# Learned estimates of DFT results for real and hypothetical materials (not calculations)

Formula; Symmetry; Method; Unscreened plasma energy of free electrons [eV]
Ag3MoRu3Sr2; P6_3/mmc, No. 194; ML-DFT-r2SCAN; 3.50